Rough figures, taken from calculations and perturbed at random

formula & space group & case & theory & remark & result \\
\hline
GaN & - & F-on-N substitution neighboring a Fe-on-Ga substitution & approximate hybrid DFT (HSE06) & - & binding energy (energy released on pairing) for Fermi energy at the valence band edge 0.08 eV \\
cubic diamond (C) & - & B on a lattice site neighboring B on a lattice site & approximate hybrid DFT (HSE06) & - & binding energy (energy released on pairing) for Fermi energy at the valence band edge 1.87 eV \\
wurtzite AlN & P63mc & S on N's site next to Ti on Al's site & approximate hybrid DFT (HSE06) & - & binding energy (energy released on pairing) for Fermi energy at the valence band edge -0.48 eV \\
4H-CSi & - & Ga-on-Si substitution neighboring a Mg-on-Si substitution & approximate hybrid DFT (HSE06) & - & binding energy (energy released on pairing) for Ga$_{Si}$ (q = -1) + Mg$_{Si}$ (q = -1) ⇌ (Ga$_{Si}$–Mg$_{Si}$) (q = -2) -0.52 eV \\
polar orthorhombic HfO$_2$ & Pca2$_1$ & Si-on-Hf substitution neighboring a Sr-on-Hf substitution & approximate hybrid DFT (HSE06) & - & binding energy (energy released on pairing) for Si$_{Hf}$ (q = 0) + Sr$_{Hf}$ (q = -2) ⇌ (Si$_{Hf}$–Sr$_{Hf}$) (q = -2) 0.9 eV \\
hafnon (HfO$_4$Si) & - & P-on-Si substitution neighboring an O vacancy defect & approximate hybrid DFT (HSE06) & - & binding energy (energy released on pairing) for P$_{Si}$ (q = +1) + v$_{O}$ (q = 0) ⇌ (P$_{Si}$–v$_{O}$) (q = +1) 1.02 eV \\
wurtzite BeO & P63mc & B on Be's site next to F on O's site & approximate hybrid DFT (HSE06) & B_Be–F_O can rearrange into a lower defect & binding energy (energy released on pairing) for B$_{Be}$ (q = 0) + F$_{O}$ (q = +1) ⇌ (B$_{Be}$–F$_{O}$) (q = +1) 0.99 eV \\
MgO & Fm-3m & Al on Mg's site next to B on Mg's site & approximate hybrid DFT (HSE06) & Al_Mg–B_Mg can rearrange into a lower defect & binding energy (energy released on pairing) for Al$_{Mg}$ (q = +1) + B$_{Mg}$ (q = +1) ⇌ (Al$_{Mg}$–B$_{Mg}$) (q = +2) -0.54 eV \\
Si & - & Te on a lattice site neighboring H at an interstitial site & approximate hybrid DFT (HSE06) & - & binding energy (energy released on pairing) for neutral pair from neutral constituents 2.35 eV \\
bixbyite In2O3 & Ia-3 & Al on In's site next to Si on In's site & approximate hybrid DFT (HSE06) & - & binding energy (energy released on pairing) for Al$_{In}$ (q = 0) + Si$_{In}$ (q = +1) ⇌ (Al$_{In}$–Si$_{In}$) (q = +1) 0.33 eV \\
hexagonal BN & - & Al-on-B substitution neighboring a Si-on-B substitution & approximate hybrid DFT (HSE06) & some electrons of Al_B(-2) may be the host's own & binding energy (energy released on pairing) for Fermi energy at the conduction band edge 0.39 eV \\
HfO$_4$Zr & Pc & N-on-O substitution neighboring a Sr-on-Hf substitution, ordered alloy phase & approximate hybrid DFT (HSE06) & - & binding energy (energy released on pairing) for N$_{O}$ (q = +4) + Sr$_{Hf}$ (q = -2) ⇌ (N$_{O}$–Sr$_{Hf}$) (q = +2) 1.93 eV \\
α-Al2O3 & R-3c & Ge on Al's site next to Ge on Al's site & approximate hybrid DFT (HSE06) & - & binding energy (energy released on pairing) for Ge$_{Al}$ (q = +1) + Ge$_{Al}$ (q = +1) ⇌ (Ge$_{Al}$–Ge$_{Al}$) (q = +2) -0.45 eV \\
beta-Ga$_2$O$_3$ & - & Zr-on-Ga substitution neighboring an O interstitial & approximate hybrid DFT (HSE06) & - & binding energy (energy released on pairing) for Zr$_{Ga}$ (q = +1) + O$_{i}$ (q = -2) ⇌ (Zr$_{Ga}$–O$_{i}$) (q = -1) 2.17 eV \\
hexagonal La2O3 & P-3m1 & vacancy of O next to interstitial H & approximate hybrid DFT (HSE06) & a level of v_O(-1) may be missing & binding energy (energy released on pairing) for v$_{O}$ (q = -1) + H$_{i}$ (q = -1) ⇌ (v$_{O}$–H$_{i}$) (q = -2) -0.27 eV \\
CuAu-I ordered As$_2$GaIn & - & Zn-on-Ga substitution neighboring a Zn-on-Ga substitution, ordered alloy phase & approximate hybrid DFT (HSE06) & - & binding energy (energy released on pairing) for Zn$_{Ga}$ (q = -1) + Zn$_{Ga}$ (q = -1) ⇌ (Zn$_{Ga}$–Zn$_{Ga}$) (q = -2) -0.41 eV \\
zinc-blende GeSi & - & Sb-on-Si substitution neighboring O at an interstitial site, ordered alloy phase & approximate hybrid DFT (HSE06) & - & binding energy (energy released on pairing) for Fermi energy at the conduction band edge 0.18 eV \\
AsGa & - & In-on-Ga substitution neighboring H at an interstitial site & approximate hybrid DFT (HSE06) & - & binding energy (energy released on pairing) for Fermi energy at mid-gap 0.03 eV \\
monoclinic O$_2$Zr & - & Ca-on-Zr substitution neighboring a Nb-on-Zr substitution & approximate hybrid DFT (HSE06) & the host may rearrange around Ca_Zr–Nb_Zr(+1); the host may rearrange around Ca_Zr(0) & binding energy (energy released on pairing) for Ca$_{Zr}$ (q = 0) + Nb$_{Zr}$ (q = +1) ⇌ (Ca$_{Zr}$–Nb$_{Zr}$) (q = +1) 0.12 eV \\
GaP & - & O-on-P substitution neighboring H at an interstitial site & approximate hybrid DFT (HSE06) & - & binding energy (energy released on pairing) for neutral pair from neutral constituents 2.28 eV \\
GaInO$_4$Zn & P2/m & Al-on-Ga substitution neighboring an In vacancy defect, ordered alloy phase & approximate hybrid DFT (HSE06) & Al_Ga–v_In can rearrange into a lower defect & binding energy (energy released on pairing) for Fermi energy at the conduction band edge 0.19 eV \\
alpha-quartz SiO2 & P3221 & Hf on Si's site next to a vacancy of O & approximate hybrid DFT (HSE06) & Hf_Si–v_O(+2) may not be converged & binding energy (energy released on pairing) for Fermi energy at the valence band edge 1.25 eV \\
2H-MoS2 & P63/mmc & C on S's site next to Ti on Mo's site & approximate hybrid DFT (HSE06) & - & binding energy (energy released on pairing) for neutral pair from neutral constituents 0.31 eV \\
cubic SZn & - & S vacancy defect neighboring H at an interstitial site & approximate hybrid DFT (HSE06) & - & binding energy (energy released on pairing) for v$_{S}$ (q = +2) + H$_{i}$ (q = +1) ⇌ (v$_{S}$–H$_{i}$) (q = +3) -0.65 eV \\